Estimates, from a fitted model

For each compound: ML-estimated melting temperature T_m [K]; ML-estimated characteristic Debye temperature [K]; ML-estimated thermal conductivity [W/(cm K)]; ML-estimated bulk modulus [GPa]; ML-estimated shear modulus [gigapascals]
tin ditelluride (SnTe2): 842 153 0.017 29.0 14.3
PbS4AsCu: 791 192 0.009 29.7 13.2
Ca3CdCo6SnP8: 1402 425 0.10 107 65
Sr3Lu4O9: 2457 373 0.023 123 64
Rb2Pr2Sb2O9: 1823 392 0.020 98 52
RbAu2: 1082 146 0.34 52 18.1
ZnHg: 431 141 0.53 47.7 16.4
RbYZnTe3 [Cmcm]: 1350 163 0.010 22.1 13.4
CuN2O4: 495 268 0.027 19.5 11.7
ZnAlSbTe: 1330 251 0.076 54 27.2
samarium oxyfluoride (SmOF): 2456 395 0.049 131 65
CsO2Cl3: 345 131 0.0077 9.6 4.54
K0.84Cs0.16Cl: 976 206 0.026 17.7 8.9
K2Lu2MgSe5: 1605 218 0.019 38.9 23.2
V11Os: 2050 413 0.26 193 63
Cs2Zr2O5: 1797 297 0.017 66 32.4
Tl3BiBr6: 628 108 0.0024 17.0 7.2
Tb6NiP2: 1615 245 0.028 69 37.1
RbNi4In2: 1193 212 0.11 63 25.8
YLuO3: 2587 437 0.047 158 78
Cu0.4Ag0.6I: 730 124 0.0036 27.9 8.8
Sr5SiRh6Se16: 1282 208 0.009 54 23.9
LaFe10V2 [I4/mmm]: 1476 362 0.08 124 61
GdPr3: 1210 152 0.076 31.1 16.6
LiKBr3 [C2/m]: 593 147 0.009 14.4 5.7
TmTi: 1611 234 0.15 63 31.5
Co3Sn0.16In1.84S2: 1195 347 0.024 99 54
Cs3GdBr6 [Fm-3m]: 1020 118 0.0061 14.0 6.2
La1.6Sm0.4O3.025: 2448 360 0.022 124 50
Cs9K6Nd2Er3Br30: 1024 130 0.0047 13.9 7.0
Ni2PbI4Cl2: 796 125 0.0077 19.2 9.1
SbPbI5: 614 106 0.0034 12.5 6.9